Estimated by a model fitted to DFT

Compound & Symmetry & Case & Method & Remark & Result \\
\hline
GaN (gallium mononitride) & No. 186 & vacancy-assisted diffusion of substitutional sodium on gallium sites, wurtzite, q=-5 & estimated DFT (r2SCAN) & - & migration barrier 2.19 eV \\
monoclinic zirconium(IV) oxide & No. 14 & vacancy on the zirconium sublattice complexed with the lithium interstitial & surrogate hybrid DFT (HSE06) & - & binding energy (positive if they attract) (v_Zr(-4) + Li_i(+1) → v_Zr–Li_i(-3)) 3.14 eV \\
GaP (gallium monophosphide) & No. 216 & vacancy-assisted diffusion of substitutional sodium on gallium sites, zinc-blende, q=-5 & ML-predicted hybrid DFT (HSE06) & - & migration barrier 2.15 eV \\
monoclinic HfO2 & P21/c & Be on Hf's site next to Sc on Hf's site & ML-predicted hybrid DFT (HSE06) & shallow levels aren't counted & transition level above valence band (0/-1) 1.04 eV \\